# Properties predicted by machine learning (not calculations)

[ML-DFT (r2SCAN)] barium aluminum carbide (BaAl₂C₂) in P3̄m1, (011̄3) face: ionization energy = 2.38 eV
[ML-DFT (r2SCAN)] Ba3ZrF10 in Cmcm, (150) surface: ionization energy = 8.15 eV
[ML-DFT (r2SCAN)] zirconium niobium oxide (Zr₂Nb₂O₉) in I4₁/amd, (001) face: ionization energy = 7.60 eV
[ML-r²SCAN+U] Sr2CrFe3Te2O15 in P-1, (001) surface: ionization energy = 4.56 eV
[ML-DFT (PBEsol)] Ba2LuAg5S6 in C2/m, (20-3) surface: ionization energy = 4.76 eV
[ML-DFT (r2SCAN)] PbB2O4 in P21/c, (102) surface: ionization energy = 6.07 eV
[ML-r²SCAN+rVV10] Er5C2Br9 in P21/c, (001) surface (remark: 4f levels left out): ionization energy = 5.01 eV
[ML-DFT (r2SCAN)] CaSbF5 in C2/c, (010) surface: ionization energy = 7.43 eV
[ML-DFT (r2SCAN)] Bi₄Li₃Sr₆B₃O₁₈ in P422, (110) face: ionization energy = 4.54 eV
[ML-r²SCAN+rVV10] SnSi2O6 in C2/c, (111) surface: ionization energy = 7.78 eV
[ML-r²SCAN+rVV10] zinc oxide (Zn₂O₃) in P2₁/c, (101̄) face: ionization energy = 5.62 eV
[ML-DFT (r2SCAN)] Be4MoO7 in P63mc, (11-20) surface: ionization energy = 7.40 eV
[ML-DFT (r2SCAN)] ZnLiSF in Pmma, (011) face: ionization energy = 5.92 eV
[ML-DFT (r2SCAN)] Fe₂Ge₃O₈ in C2/m, (100) face: ionization energy = 3.89 eV
[ML-r²SCAN+rVV10] sodium magnesium aluminum sulfide (NaMg₂AlS₄) in I4̄, (001) face: ionization energy = 5.91 eV
[ML-DFT (r2SCAN)] mercury zinc sulfide (HgZn₂S₃) in Cc, (010) face: ionization energy = 6.18 eV
[ML-DFT (r2SCAN)] YSb₃Se₆ in P2₁/m, (101) face: ionization energy = 5.22 eV
[ML-r²SCAN+rVV10] Li2LuBiSe4 in P2/m, (001) surface: ionization energy = 4.50 eV
[ML-DFT (r2SCAN)] ZnMgO2 in I-42d, (110) surface: ionization energy = 5.88 eV
[ML-r²SCAN+U] CrCuP₂O₇ in C2, (201̄) face: ionization energy = 6.64 eV
[ML-DFT (r2SCAN)] barium calcium oxide (BaCa₂O₃) in P3̄m1, (101̄2) face: ionization energy = 3.68 eV
[ML-r²SCAN+rVV10] calcium hafnium selenide (Ca₂HfSe₄) in Pbam, (010) face: ionization energy = 5.51 eV
[ML-DFT (r2SCAN)] CuGeO3 in R-3c, (10-14) surface: ionization energy = 6.80 eV
[ML-DFT (r2SCAN)] GaMoP₃O₁₂ in R3̄, (0001) face: ionization energy = 8.26 eV
[ML-r²SCAN+rVV10] Cs6ZnAs2Te in R-3m, (10-11) surface: ionization energy = 2.02 eV
[ML-DFT (r2SCAN)] AlSnAsO6 in P-31c, (2-1-12) surface: ionization energy = 7.44 eV
[ML-DFT (r2SCAN)] Be₂Si₂As₃P in C2, (101) face: ionization energy = 5.45 eV
[ML-DFT (r2SCAN)] AuBiP₂S₆ in Immm, (001) face: ionization energy = 6.14 eV
[ML-r²SCAN+D4] Li2BaI4 in Cccm, (010) surface: ionization energy = 6.65 eV
[ML-r²SCAN+rVV10] potassium indium bismuth arsenide (K₃In₂BiAs₂) in Cmce, (110) face: ionization energy = 3.36 eV
[ML-r²SCAN+rVV10] strontium gallium nitride (Sr₃GaN₃) in P2₁/c, (100) face: ionization energy = 2.04 eV
[ML-DFT (r2SCAN)] KLaC₂O₆ in Pmc2₁, (110) face: ionization energy = 5.33 eV